Estimated by a model fitted to DFT

A pair made of gallium-site carbon and the vanadium interstitial in GaP was studied in estimated HSE (remark: shallow levels aren't counted), where its (+1/0) CTL below the CBM equals 1.19 eV.
Within estimated HSE06, a complex of substitutional Ag on the Zn sublattice and C in place of one S atom in zinc-blende ZnS (remark: shallow levels aren't counted) is found to have a transition level below conduction band (-1/-2) of 1.55 eV.
The Re_Zr-H_i complex in Hf0.5Zr0.5O2 in hafnia's polar orthorhombic form, with Hf and Zr in alternate (001) planes was studied in estimated HSE06 (remark: shallow levels aren't counted), where its CBM-referenced depth of ε(+2/+1) equals 2.07 eV.
The nearest-neighbour configuration of one Sb atom in place of a host C atom and Mg occupying one Si site in 4H-SiC was studied in ML-estimated HSE06 (remark: shallow levels aren't counted), where its transition level below conduction band (0/-1) equals 1.61 eV.
The Ca_Ga-Hf_Ga complex in wurtzite GaN [P63mc] was studied in surrogate HSE06 (remark: shallow levels aren't counted), where its distance of the +1/0 level below the conduction band equals 3.05 eV.
Ti occupying one B site adjacent to an interstitial H atom in c-BN was studied in ML-predicted HSE06 (remark: shallow levels aren't counted), where its energy of the +1/0 transition below the conduction band bottom equals 3.05 eV.
Within ML-estimated HSE06, Al at a site normally held by Mo and one Ti atom in place of a host Mo atom side by side in 2H-MoS2 (remark: shallow levels aren't counted) is found to have a transition level below conduction band (-2/-3) of 0.56 eV.
The Mg_In-Nb_In complex in bixbyite In2O3 was studied in ML-predicted HSE06 (remark: shallow levels aren't counted), where its +2/+1 level below the conduction band minimum equals 2.46 eV.
Within ML-predicted HSE06, Ta in place of one Al atom beside C replacing an Al atom in zinc-blende AlAs (remark: shallow levels aren't counted) is found to have an energy of the +1/0 transition below the conduction band bottom of 0.67 eV.
The Nb_Si-Ti_Si complex in Si2N2O [Cmc21] was studied in estimated HSE06 (remark: shallow levels aren't counted), where its -2/-3 level below the conduction band minimum equals 0.07 eV.
Tantalum replacing an aluminum atom beside molybdenum at an aluminum site in sapphire (Al2O3) was studied in ML-estimated HSE06 (remark: shallow levels aren't counted), where its -3/-4 transition level relative to the CBM (downward) equals 0.07 eV.
Within ML-HSE06, the nearest-neighbour pair of substitutional Ge on the Y site and interstitial Fe in bixbyite Y2O3 (remark: shallow levels aren't counted) is found to have a transition level below conduction band (-2/-3) of 0.44 eV.
The nearest-neighbour configuration of interstitial Na and Pd at a site normally held by Si in silicon was studied in surrogate HSE06 (remark: shallow levels aren't counted), where its 0/-1 level below the conduction band minimum equals 0.2 eV.